All results below come from a machine-learned surrogate that estimates what the named method would give; none is a calculation or measurement. Some random noise has been added.

Checked the estimated HSE06 binding energy (energy released when two neutral defects form a neutral pair) for Sb occupying one O site as a nearest neighbour of substitutional Pt on the Cu site in Cu2O and got about 1.61 eV.
What does estimated r2SCAN give for the best-site segregation energy of N at an interstitial site sitting between the Hf5Si3 film and the Ge(111) surface (remark: an idealized interface)? -2.68 eV.
For a system consisting of the Co interstitial placed at the PtGe2-on-Si(001) interface (remark: an idealized interface), the estimated r2SCAN segregation energy (energy change on moving the dopant from inside the semiconductor to its most stable interface site) is about -1.65 eV.
For Fe(110) on monoclinic tungsten trioxide-type WO3(001) with F at 5.5 atoms per nm² between them (remark: this method failed a lab check: a work of adhesion's change between two substrates), estimated r2SCAN+rVV10 gives the relaxed separation work as about 1.1 J/m².
Checked the estimated HSE06 binding energy (separated minus paired, all defects neutral) for the Zn interstitial and Te on the O sublattice side by side in La2O3 and got about 0.4 eV.
In the case of a vacant site bordered by one As and one Se in substitutional positions in germanium, the total binding energy (fully separated minus clustered, neutral charge states throughout) from estimated HSE06 is 3.8 eV.
The estimated HSE06 value of the neutral-pair binding energy (positive when the pair is more stable than its separate neutral parts) for a defect pair in SiO2 (P3221) with the F_O substitutional defect next to the Pt-on-Si substitution is 6.56 eV.
Next is a substitutional Zn atom at the interface of Si(001) with an overlayer of Hf (remark: an idealized interface), where estimated r2SCAN puts the solute segregation energy (energy with the dopant at its preferred interface site less that with it in the semiconductor) at about -2.35 eV.
The table lists the estimated HSE06 interstitial-to-cluster binding energy for the vacancy-centred Sn3V cluster in Ge with Ru at an interstitial site attached (remark: all defects neutral) as 3.04 eV.
With exchange and correlation described by estimated r2SCAN+rVV10, the work of separation for the Ag(111)-on-N-ended ε-Fe2N-type Ta2N(11-21) interface carrying 11.8 H atoms per square nanometre (remark: this method has passed no lab check, and failed one on pairs that react) is 1.05 J/m².
With estimated r2SCAN+rVV10, the interfacial work of separation (both surfaces relaxed, impurity retained by the one that binds it more strongly) for the Ba(110)/rock salt-type TiN(110) interface after the addition of 7.9e14 atoms/cm² of C (remark: this method has passed no lab check, and failed one on pairs that react) is about 1.6 J/m².
